Task: estimate the ML-DFT-r2SCAN result for Ce2Pr3Cu5Ru5 [P-1] (remark: 4f levels left out).
Answer: estimated band gap 0.00 eV

Task: estimate the ML-r2SCAN+rVV10 result for glassy 81.5SiO2–8.7La2O3–9.8ZrO2 (mol%) (remark: a learned potential made the glass).
Answer: tensile modulus 68 GPa

Q: What does ML-DFT-r2SCAN give for Cu₂SnSiS₄ [P3₁21, no. 152]?
A: The estimated band gap is 1.60 eV.

Q: What does ML-DFT-r2SCAN give for a-ZrO₂ with a BaBi overlayer, interfacial oxygen 2 nm⁻² (remark: a learned potential made the glass; this method failed a lab check)?
A: The effective work function is 3.80 eV.

Task: estimate the ML-r2SCAN+rVV10 result for the (11-1) surface of K2MoF5 [C2/c].
Answer: valence band maximum below the vacuum level 3.72 eV

Q: What does ML-DFT-r2SCAN give for Zr₄V₃PO₄ [P2₁/m, no. 11]?
A: The shear modulus of elasticity is 104 GPa.

Q: What does ML-r2SCAN+rVV10 give for Fd-3m MgAl2O4(100) on P4/nmm LaSF(001) (remark: this method failed a lab check)?
A: The work of separation is 1.96 J m-2.

Task: estimate the ML-r2SCAN+rVV10 with HSE06 band edges result for tetragonal CuGaS₂ (110) with a cubic PbS (100) overlayer.
Answer: ΔE_v (PbS relative to CuGaS₂) 0.33 eV